Pt(111) bonded to brookite-type TiO2(001) by ML-r2SCAN+rVV10 with HSE06 band edges => n-type barrier height 1.17 eV
Cu(001) bonded to LaGaO3(120) by ML-r2SCAN+rVV10 with HSE06 band edges => n-type barrier height 2.34 eV
Pt3Sn(111) bonded to LaPO4(010) by ML-r2SCAN+rVV10 with HSE06 band edges => n-type barrier height 4.23 eV
TiN(001) bonded to polar orthorhombic hafnia-type ZrO2(210) by ML-r2SCAN+rVV10 with HSE06 band edges => n-type barrier height 1.27 eV
Ga(010) on YF3(111) (β-YF3 structure) by ML-r2SCAN+rVV10 with HSE06 band edges => n-type barrier height 4.06 eV
Ni(001) bonded to CaWO4(112) by ML-r2SCAN+rVV10 with HSE06 band edges => n-type barrier height 1.36 eV
Cu(001) on BaWO4(001) (scheelite structure) by ML-r2SCAN+rVV10 with HSE06 band edges => n-type barrier height 1.86 eV
Al(111) bonded to Sb2O3(100) by ML-r2SCAN+rVV10 with HSE06 band edges => n-type barrier height 0.93 eV